Surrogate-model predictions for materials that may not exist (not first-principles results):

formula  method  remark  result
Mg2GeO4(110)/KLaTe2(10-11) stack  ML-r²SCAN+rVV10 with HSE06 band edges  -  VBM of Mg2GeO4 relative to KLaTe2 -3.15 eV
monoclinic Ga2O3(100)/CaUO4(11-20) stack  ML-r²SCAN+rVV10 with HSE06 band edges  -  VBM of Ga2O3 relative to CaUO4 -0.31 eV
NaScO2(0001)/hexagonal GaN(11-20) stack, lattice match 2  ML-r²SCAN+rVV10 with HSE06 band edges  -  VBM of NaScO2 relative to GaN 1.55 eV
Li2ZrF6(10-10)/YOF(0001) stack  ML-r²SCAN+rVV10 with HSE06 band edges  -  VBM of Li2ZrF6 relative to YOF -3.28 eV
NaLuS2(10-14)/cubic LaAlO3(110) stack, lattice match 2  ML-r²SCAN+rVV10 with HSE06 band edges  -  VBM of NaLuS2 relative to LaAlO3 2.07 eV
P63/mmc MoTe2(0001) on P63/mmc WSe2(0001)  ML-r²SCAN+rVV10 with HSE06 band edges  -  VBM of MoTe2 relative to WSe2 -0.04 eV
PbSe(110)/KDyS2(10-11) stack  ML-r²SCAN+rVV10 with HSE06 band edges  4f levels left out  VBM of PbSe relative to KDyS2 1.41 eV
SrIn2P2(0001)/SrSe(100) stack  ML-r²SCAN+rVV10 with HSE06 band edges  -  VBM of SrIn2P2 relative to SrSe 1.87 eV